Compound, Symmetry, Theory, Remark, Result
Ta (110) on SrO-ended SrTiO3 (001), -, ML-r2SCAN+rVV10 with HSE06 band edges, -, Schottky barrier to the conduction band -0.10 eV
amorphous Si-La-O (cation ratio Si:La = 91:9), -, ML-r²SCAN, a learned potential made the glass, energy of formation (E_form) -2.99 eV atom⁻¹
Zn (10-10)/MoSi2N4 monolayer contact, -, ML-r2SCAN+rVV10, -, unrelaxed work of separation W_sep 0.34 J/m²
AsGaK3Se7Ti, Pnma, ML-r2SCAN+rVV10, -, ΔE_f -1.02 eV atom⁻¹